Formula & Symmetry & System & Method & Remark & Result \\
\hline
Ti4Sb2AsP & P-3m1 & - & ML-DFT (r2SCAN) & - & enthalpy of formation -0.9 eV atom⁻¹ \\
Mn$_3$(AsO$_4$)$_2$·8H$_2$O & #12 & - & ML-r2SCAN and r2SCAN+rVV10 & - & static ε$_r$ 7 \\
Pd$_5$In$_3$ contact to c-BN(001) & - & - & ML-DFT (r2SCAN) & - & interface energy 5.0 J/m2 \\
NiV$_2$O$_4$(101) surface & #88 & from the bulk band edges & ML-hybrid DFT (HSE06) & - & ionization potential (IP) 4.6 eV \\
MgSnTe$_2$(001) surface & #15 & - & ML-r2SCAN+rVV10 & - & E$_{surf}$ 0.3 J/m2 \\
TiRuTe & F-43m & - & ML-DFT (r2SCAN) & - & m$_h$ 0.8 m_e \\
CoFeRh$_4$S$_8$ & #216 & Co–Fe exchange defect, charge: 0 & ML-DFT (r2SCAN) & - & swap energy ΔE$_{swap}$ for two nearby atoms 0.1 eV \\
La$_2$MgSiO$_6$ & #11 & - & ML-r2SCAN+U & - & bulk modulus 148 GPa \\
K(110) on PbF$_2$(111) & - & - & ML-r2SCAN+rVV10 & this method failed a lab check & W$_{sep}$ 0.6 J/m2 \\
LuRh$_2$Sb$_2$(001) surface & #139 & - & ML-DFT (r2SCAN) & - & E$_{surf}$ 0.6 J/m2 \\
Hg solute in Ru at 850 K & - & - & ML-DFT (r2SCAN) & - & ΔG$_{seg}$ at grain boundaries -0.9 eV \\
crystalline Mo$_3$ZrN$_4$ deposited on Al$_2$O$_3$ & - & - & ML-DFT (r2SCAN) & a learned potential made the glass & W$_{sep}$ (unrelaxed) 1.6 J/m2 \\
HfN & #225 & - & ML-DFT (r2SCAN) & - & bulk resistivity at room temperature 14 μΩ cm \\
CuCdTi(PO4)3 & R3c & - & ML-hybrid DFT (HSE06) & - & predicted E$_{gap}$ 2.5 eV \\
Sr$_3$Zn$_3$Ni$_2$Ti & #189 & - & ML-DFT (PBEsol) & - & modulus of elasticity in shear 20 GPa \\
Al(111) on SrO-terminated SrTiO$_3$(001) & - & - & ML-r2SCAN+rVV10 with HSE06 band edges & - & Schottky barrier height for electrons 0.1 eV \\
Si$_{1-x}$Ge$_x$ (x = 0.875)–Hg$_{0.0625}$Mg$_{0.9375}$S$_{0.625}$Se$_{0.375}$ heterointerface grown on Hg$_{0.3125}$Mg$_{0.6875}$S(001) & - & - & ML-HSE06+SOC & this method failed a lab check & valence band offset (Si$_{0.125}$Ge$_{0.875}$ relative to Hg$_{0.0625}$Mg$_{0.9375}$S$_{0.625}$Se$_{0.375}$) 2.3 eV \\
Sr$_3$PtAg$_3$ & #12 & - & ML-DFT (r2SCAN) & - & predicted E$_{gap}$ 0.0 eV \\
MgZnNiCl$_6$ & #9 & - & ML-r2SCAN+U and HSE06 & - & electronic dielectric constant 3.1 \\
RbLiZn3O4 & Cm & - & ML-hybrid DFT (HSE06) & - & predicted E$_{gap}$ 3.3 eV \\
Ca$_5$MgO$_6$ & #164 & Ca–Mg exchange defect, charge: 0 & ML-DFT (r2SCAN) & - & swap energy ΔE$_{swap}$ for two nearby atoms 0.2 eV \\
Y2Pt3CuGe4 & P-4m2 & (210) surface & ML-RPBE & - & RPBE adsorption energy of OH -0.9 eV \\
Cu$_7$Te$_4$ & #164 & - & ML-r2SCAN+rVV10 & - & modulus of elasticity in shear 17 GPa \\
Hf$_9$V$_2$Ga$_4$N$_7$ & #160 & - & ML-r2SCAN+rVV10 & - & modulus of elasticity in shear 129 GPa \\